Learned estimates of DFT results for known or invented materials.

| crystal | space group | case | functional | phonon thermal diffusivity [mm²/s] |
|---|---|---|---|---|
| strontium indium phosphide (Sr3InP3) | Cmce, #64 | at a temperature of 300 K | ML-r²SCAN+rVV10 | 1.48 |
| SrSeO4 | Cmce, #64 | at a temperature of 300 K | ML-DFT (r2SCAN) | 1.24 |
| Sb2TeO6 | Pnnm, #58 | at a temperature of 300 K | ML-DFT (r2SCAN) | 1.62 |
| rubidium nickel selenide (Rb2Ni3Se4) | C2, #5 | at a temperature of 300 K | ML-r²SCAN+rVV10 | 0.84 |
| Mg2(NbO4)(OH) | R3, #146 | at a temperature of 300 K | ML-DFT (r2SCAN) | 2.37 |
| Ga4GeO8 | C2/m, #12 | at a temperature of 300 K | ML-DFT (r2SCAN) | 5.6 |
| Sr2Ca(BO3)2 | C2/m | at 300 K | ML-DFT (r2SCAN) | 1.32 |
| copper silver tin phosphide (Cu2AgSnP7) | P1, #1 | at a temperature of 300 K | ML-DFT (r2SCAN) | 1.06 |
| HfMg3TiSnN6 | P21/c, #14 | at a temperature of 300 K | ML-DFT (r2SCAN) | 2.25 |
| Al8Zn5Ga3Te5As11 | P-1 | at 300 K | ML-r²SCAN+rVV10 | 6.5 |
| indium gallium antimonide (InGa4Sb5) | R3m, #160 | at a temperature of 300 K | ML-r²SCAN+rVV10 | 11.2 |
| Ga2Si2O7 | C2/c, #15 | at a temperature of 300 K | ML-DFT (r2SCAN) | 5.0 |
| calcium zirconium nitride (CaZrN2) | Pnma, #62 | at a temperature of 300 K | ML-DFT (r2SCAN) | 3.69 |
| mercury chromium hydride (HgCrH5) | P4/m, #83 | at a temperature of 300 K | ML-r²SCAN+U | 1.87 |
| calcium gadolinium indium sulfide (Ca3GdInS6) | R-3c, #167 | at a temperature of 300 K | ML-r²SCAN+rVV10 | 0.73 |
| Ba3In2Se6 | C2/c | at 300 K | ML-r²SCAN+rVV10 | 0.52 |